Surrogate-model predictions (not first-principles results):

Ta3SeI7 in bilayer form / ML-r²SCAN+rVV10 (remark: this method failed a lab check) / separation energy per unit area 0.264 J m⁻²
bilayer AgLuAs2Se6 / ML-r²SCAN+rVV10 (remark: this method failed a lab check) / separation energy per unit area 0.282 J m⁻²
CdSeO3(H2O) in bilayer form / ML-r²SCAN+rVV10 (remark: this method failed a lab check) / separation energy per unit area 0.256 J m⁻²
Nb3SI7 in bilayer form / ML-r²SCAN+rVV10 (remark: this method failed a lab check) / separation energy per unit area 0.256 J m⁻²
bilayer Y2GeI2 (group 166) / ML-r²SCAN+rVV10 (remark: this method failed a lab check) / separation energy per unit area 0.218 J m⁻²
PbSb2S4 in bilayer form / ML-r²SCAN+rVV10 (remark: this method failed a lab check) / separation energy per unit area 0.290 J m⁻²
V2Se in bilayer form / ML-r²SCAN+rVV10 (remark: this method failed a lab check) / separation energy per unit area 0.489 J m⁻²
bilayer FeS / ML-r²SCAN+rVV10 (remark: this method failed a lab check) / separation energy per unit area 0.329 J m⁻²
bilayer Nb3TeBr7 / ML-r²SCAN+rVV10 (remark: this method failed a lab check) / separation energy per unit area 0.247 J m⁻²
Ca2CuO2Br2 in bilayer form / ML-r²SCAN+rVV10 (remark: this method failed a lab check) / separation energy per unit area 0.274 J m⁻²
Sr2N in bilayer form / ML-r²SCAN+rVV10 (remark: this method failed a lab check) / separation energy per unit area 0.469 J m⁻²
AlS in bilayer form / ML-r²SCAN+rVV10 (remark: this method failed a lab check) / separation energy per unit area 0.225 J m⁻²
TeS2 in bilayer form / ML-r²SCAN+rVV10 (remark: this method failed a lab check) / separation energy per unit area 0.276 J m⁻²
GeTa in bilayer form / ML-r²SCAN+rVV10 (remark: this method failed a lab check) / separation energy per unit area 0.424 J m⁻²
NbRuTe2 in bilayer form / ML-r²SCAN+rVV10 (remark: this method failed a lab check) / separation energy per unit area 0.388 J m⁻²
BOBr in bilayer form / ML-r²SCAN+rVV10 (remark: this method failed a lab check) / separation energy per unit area 0.184 J m⁻²
TiGeTe in bilayer form / ML-r²SCAN+rVV10 (remark: this method failed a lab check) / separation energy per unit area 0.462 J m⁻²
Cu2WS4 in bilayer form / ML-r²SCAN+rVV10 (remark: this method failed a lab check) / separation energy per unit area 0.274 J m⁻²
bilayer Th3S2 / ML-r²SCAN+rVV10 (remark: this method failed a lab check) / separation energy per unit area 0.402 J m⁻²
CrTeS4 in bilayer form / ML-r²SCAN+rVV10 (remark: this method failed a lab check) / separation energy per unit area 0.310 J m⁻²
AgNH3Br in bilayer form / ML-r²SCAN+rVV10 (remark: this method failed a lab check) / separation energy per unit area 0.325 J m⁻²
SbNiTe3 in bilayer form / ML-r²SCAN+rVV10 (remark: this method failed a lab check) / separation energy per unit area 0.446 J m⁻²
AgHg6N6H4O2 in bilayer form / ML-r²SCAN+rVV10 (remark: this method failed a lab check) / separation energy per unit area 0.417 J m⁻²
Cr2Se5 in bilayer form / ML-r²SCAN+rVV10 (remark: this method failed a lab check) / separation energy per unit area 0.428 J m⁻²
bilayer AgBiP2S6 / ML-r²SCAN+rVV10 (remark: this method failed a lab check) / separation energy per unit area 0.267 J m⁻²
Mg2In2S5 in bilayer form / ML-r²SCAN+rVV10 (remark: this method failed a lab check) / separation energy per unit area 0.325 J m⁻²
VSiSe3 in bilayer form / ML-r²SCAN+rVV10 (remark: this method failed a lab check) / separation energy per unit area 0.281 J m⁻²
Nb2AgS4 in bilayer form / ML-r²SCAN+rVV10 (remark: this method failed a lab check) / separation energy per unit area 0.406 J m⁻²
bilayer Pb2Sb2S5 / ML-r²SCAN+rVV10 (remark: this method failed a lab check) / separation energy per unit area 0.297 J m⁻²
bilayer Zr2AsTe2 / ML-r²SCAN+rVV10 (remark: this method failed a lab check) / separation energy per unit area 0.359 J m⁻²
V2NS2 in bilayer form / ML-r²SCAN+rVV10 (remark: this method failed a lab check) / separation energy per unit area 0.373 J m⁻²
CuC2S2O6F6 in bilayer form / ML-r²SCAN+rVV10 (remark: this method failed a lab check) / separation energy per unit area 0.162 J m⁻²